Estimates from a network trained on simulations for known or invented materials (not simulated directly)

Crystal  Symmetry  Method  Result
La₅In₄Bi  P4/mmm, #123  ML-r²SCAN  interband ε2 at 2 eV 20
CaTlAlF6  P312  ML-r²SCAN+U and HSE06  maximum e31,f 0.5 C/m²
C₁₄H₁₂I₃Br₅Os  P1̄, #2  ML-r²SCAN + SOC  energy separation of the spin-split conduction bands 0 meV
KCrP₂Se₇  Pm, #6  ML-r²SCAN  bandwidth of the spin-wave dispersion 10 meV